Predictions of a model fitted to DFT for possibly hypothetical materials (not calculations).

Ca2Hf4Mn2GeSe13(101) surface (I-42m, no. 121)
functional: ML-r2SCAN+rVV10
ionization energy: 4.9 eV

a-Zr-W-Sn-O (cation ratio Zr:W:Sn = 50:33:17)
functional: ML-r2SCAN+rVV10
remark: a learned potential made the glass
formation energy: -2.8 eV/atom

a-Si-Al-Sr-O (cation ratio Si:Al:Sr = 45:40:15)
functional: an ML model of a learned potential
density: 2.8 g/cm³

CuAu2TaS4 (P-42m, no. 111)
functional: ML-r²SCAN
mean electron mass: 0.4 m_e